Machine-learning estimates, not calculations

We ran ML-predicted r²SCAN+rVV10 on ZrMo2(111) [Fd-3m]/NbAu2(10-10) [P6/mmm] and found that its work of separation is 5.47 J/m².

We ran ML-predicted r²SCAN+rVV10 on Ti5Te4(110) [I4/m]/NiS(11-20) [R3m] and found that its work of separation is 0.84 J/m².

When ZnTe(100) [F-43m]/NaCl(100) [Fm-3m] is calculated with ML-predicted r²SCAN+rVV10, the work of separation is 0.23 J/m².

We ran ML-predicted r²SCAN+rVV10 on CdO(100) [Fm-3m]/SiO2(100) [P4_12_12] and found that its work of separation is 2.02 J/m².

We ran ML-predicted r²SCAN+rVV10 on C2/m Ni3Sn4(20-1) on Pm-3m FeCo(110) and found that its work of separation is 3.41 J/m².

When V(100) [Im-3m]/NbRu(110) [P4/mmm] is calculated with ML-predicted r²SCAN+rVV10, the work of separation is 4.91 J/m².

When IrSi(101) [Pnma]/LaBi(100) [Fm-3m] is calculated with ML-predicted r²SCAN+rVV10, the work of separation is 1.71 J/m².

When Cr3C(010) [Pnma]/CoSi(111) [P2_13] is calculated with ML-predicted r²SCAN+rVV10, the work of separation is 5.2 J/m².

We ran ML-predicted r²SCAN+rVV10 on P-6m2 TaN(10-10) on P63/mmc MoTe2(0001) (remark: this method failed a lab check: work of separation) and found that its work of separation is 0.54 J/m².

When Fm-3m LaS(100) on Pm-3m KZnF3(110) is calculated with ML-predicted r²SCAN+rVV10 (remark: this method failed a lab check: work of separation), the work of separation is 1.07 J/m².

When Pm-3m CoAl(110) on P63/mmc Ti3SiC2(0001) is calculated with ML-predicted r²SCAN+rVV10, the work of separation is 4.67 J/m².

When ThIr5(11-21) [P6/mmm]/Hf2S(0001) [P6_3/mmc] is calculated with ML-predicted r²SCAN+rVV10, the work of separation is 5.42 J/m².